crystal  space group  system  functional  remark  result
Cd2HgSeS2  No. 36  O replacing Se (OSe), defect formation energy minimized over growth conditions  ML-r2SCAN+rVV10 with HSE06 band edges  further charges may be stable  formation energy with Fermi level at valence band top (charge -1) 3.22 eV
Bi4O9B2  No. 189  -  ML-r2SCAN + SOC  -  valence spin splitting 0.02 meV
PdSrCuO4  No. 74  -  ML-r2SCAN+U  -  density 5.83 g/cm³
FCr3Se6  No. 148  -  ML-r2SCAN  -  zero point energy 32.1 meV/atom
Pt2AcSi2  No. 139  -  ML-r2SCAN  -  cohesive energy 5.94 eV/atom
Zn3LaSr2  No. 65  -  ML-r2SCAN  -  permittivity at 633 nm (ε1) -7.2
CoPb2TeO6  No. 2  -  ML-r2SCAN+U  -  electron density of states mass 0.56 m_e
Rb2Li2RhO4  C2/m  -  ML-r2SCAN  -  minimum lattice thermal conductivity 0.93 W/(m K)
YZrInCu  F-43m  -  ML-r2SCAN  -  interband ε2 (5 eV) 8.33
NbLi3RaBaN4  No. 2  -  ML-r2SCANh, of the electrons alone, at long wavelengths  -  refractive index 2.31
Bi2Ni3Fe2Ba3O15  No. 164  -  ML-r2SCAN+U  -  longitudinal sound speed 5.59 km/s
Pt6PdNi  No. 123  -  ML-r2SCAN  -  reflectance (650 nm) 76.7 %
ZrRb2K6S4O18  No. 2  -  ML-r2SCAN  -  cohesive energy 4.62 eV/atom
Ta2NiS6  No. 136  -  ML-HSE06  -  estimated band gap with spin-orbit coupling 0.19 eV
Zn2Ta2O7  C2/m  at 300 K  ML-r2SCAN  -  median speed (heat carriers) 2.40 km/s
Sc2Zn3In6Te6Se9  Pnma  -  ML-r2SCAN+rVV10  -  estimated least direct gap slope with log volume -0.26 eV
Al2ZnIn8  No. 12  -  ML-r2SCAN  -  interband ε2 (3 eV) 5.00
Cd3AsCl3  No. 6  -  ML-r2SCAN+rVV10 shifted to the HSE06 gap  -  efficiency of an ideal solar cell 0.5 μm thick by direct absorption 18.3 %
NdNi5Ga2  Immm  -  ML-r2SCAN  -  elastic constant (C13) 109 GPa
SnS  No. 62  (101) surface plane  ML-r2SCAN+rVV10  -  tensile surface stress averaged over directions 0.26 N/m
AgGa2NiSc4  No. 166  -  ML-r2SCAN  -  permittivity at 633 nm (ε2) 13.7
RuLuSi  No. 62  -  ML-r2SCAN  -  Young's modulus 163 GPa
melilite-type MgBa2Ge2O7  -  -  ML-r2SCAN  -  strongest infrared line's intensity 1314 km/mol
BiFeIr2O6  No. 11  -  ML-r2SCAN+U  -  distance to the next conduction band of its spin 0.02 eV